Machine-learning estimates for materials that may not exist (not first-principles results).

formula  symmetry  system  method  remark  (0/−1) CTL above the VBM [eV]
HfCa<sub>6</sub>O<sub>8</sub>  Fm-3m  Sc-on-Ca substitution (Sc<sub>Ca</sub>)  ML-DD-RSH-CAM  further charges may be stable  7.3
Cu<sub>2</sub>SrGeS<sub>4</sub>  P3<sub>2</sub>21  Al-on-Ge substitution (Al<sub>Ge</sub>)  ML-DFT-HSE06  further charges may be stable  0.1
BaClF  P4/nmm  La-on-F substitution (La<sub>F</sub>)  ML-r²SCAN with HSE06 band edges  further charges may be stable  5.9
IrS<sub>2</sub>  Pnma  P-on-S substitution (P<sub>S</sub>)  ML-DFT-HSE06  further charges may be stable  0.0